Output of a DFT surrogate for real and hypothetical materials (not calculations):

We ran ML-DD-RSH-CAM on a vacant nitrogen site (Va_N) in orthorhombic C7H13N3 [Ima2, no. 46] (remark: further charges may be stable) and found that its (0/-) level relative to the valence band maximum is 5.90 eV.

When As vacancy in PdSi12As6 [P321] is calculated with ML-r2SCAN with HSE06 band edges (remark: further charges may be stable), the (0/-) level relative to the valence band maximum is 0.35 eV.